Output of a DFT surrogate for real and hypothetical materials:

| Crystal | Symmetry | Case | Theory | Remark | Result |
|---|---|---|---|---|---|
| Cl5MgY | C2/c, monoclinic | V_Cl | ML-r2SCAN with HSE06 band edges | further charges may be stable | (+1/0) charge transition level above the VBM 4.7 eV |
| Zr2Si/AlN(10-10) stack | - | - | ML-r2SCAN with HSE06 band edges | this method failed a lab check | Schottky barrier to the conduction band 2.4 eV |
| VF3Cu | P21/c | - | ML-DFT (r2SCAN) | - | modulus of rigidity (G) 19 GPa |
| amorphous Si-Sn-O (cation ratio Si:Sn = 80:20) | - | - | ML-r2SCAN+rVV10 | a learned potential made the glass | mass density ρ_m 3.0 g/cm3 |
| VNbSi | P4/mbm | (211) surface | ML-DFT (r2SCAN) | - | surface energy σ 2.5 J/m^2 |
| (101) Al2LiNi surface | I4/mmm, tetragonal | - | ML-DFT (r2SCAN) | - | surface energy σ 1.2 J/m^2 |
| amorphous Zr0.6Y0.4O1.8 on top of GaN | - | - | ML-r2SCAN with hybrid band edges | a learned potential made the glass; this method failed a lab check | ΔE_c (barrier for electrons) 1.4 eV |
| WNi4/β-Ga2O3(100) stack | - | - | ML-DFT (r2SCAN) | - | interface energy per unit area 2.3 J/m^2 |
| amorphous As-Te-S-Ge (29 at.% Te, 19 at.% S and 12 at.% Ge, balance As) | - | - | ML-r2SCAN with HSE06's shift | a learned potential made the glass; this method failed a lab check | predicted Tauc bandgap E_g 0.9 eV |
| cubic SrN2O6(100) deposited on cubic ScNiBi(100) | - | - | ML-r2SCAN+rVV10 | this method failed a lab check | W_sep 1.2 J/m^2 |
| rhombohedral AlF3(0001) covered by cubic CoSi2(111) | - | - | ML-r2SCAN+rVV10 with HSE06 band edges | this method failed a lab check | Schottky barrier to the conduction band 3.6 eV |
| amorphous Se-Ag (28 at.% Ag, balance Se) | - | - | ML-r2SCAN+rVV10 | a learned potential made the glass | energy of formation 0.0 eV per atom |
| Ca3V/amorphous HfO2 interface, with 4.5 interfacial O atoms per nm² | - | - | ML-DFT (r2SCAN) | a learned potential made the glass | work of separation W_sep without relaxation 3.1 J/m^2 |
| Nb5GeB2 | I4/mcm | (001) surface | ML-DFT (r2SCAN) | - | surface energy σ 2.5 J/m^2 |
| Mo2Y3 | P6_3/mcm, hexagonal | - | ML-r2SCAN+rVV10 | - | predicted band gap 0.0 eV |
| As2Au2CaSr3 | Amm2, orthorhombic | - | ML-r2SCAN+rVV10 | - | E_f -1.1 eV per atom |
| monoclinic Bi2O3(010) deposited on trigonal ZrS2(0001), lattice match 2 | - | - | ML-r2SCAN+rVV10 | this method failed a lab check | W_sep 0.3 J/m^2 |
| HoNbO4 | P2/c, monoclinic | - | an ML model of an optimally tuned hybrid | 4f levels left out | predicted band gap 5.6 eV |
| P-3m1 CaMg2Bi2(0001) on P-3m1 Ag2BaS2(0001) | - | - | ML-r2SCAN+rVV10 with HSE06 band edges | - | valence band offset E_v(CaMg2Bi2) − E_v(Ag2BaS2) 1.9 eV |
| Ti5AuGa4 | P4/mmm | (100) surface | ML-DFT (r2SCAN) | - | surface energy σ 1.8 J/m^2 |
| Hg3In6S4Se8 | I-42m, tetragonal | at 300 K | ML-r2SCAN+rVV10 | - | isotopically pure lattice thermal conductivity 0.8 W m⁻¹ K⁻¹ |
| orthorhombic MgSiN2(010) on a chalcopyrite MgGeP2(110) substrate | - | - | ML-r2SCAN+rVV10 with HSE06 band edges | - | valence band offset E_v(MgSiN2) − E_v(MgGeP2) -1.6 eV |
| monoclinic Lu2SiO5(10-1) on a cubic Si(100) substrate | - | - | ML-r2SCAN+rVV10 with HSE06 band edges | - | valence band offset E_v(Lu2SiO5) − E_v(Si) -4.1 eV |
| Sc5Ge3 | I4/mcm | Ge and Sc on each other's sites, charge: 0 | ML-DFT (r2SCAN) | - | close anti-site pair energy 3.8 eV |